# Surrogate-model predictions for materials that may not exist (not first-principles results)

CaGa4Pt2 (P4_2/mnm) was studied in ML-r²SCAN, where its imaginary part of the dielectric constant due to interband transitions at 2 eV equals 20.7.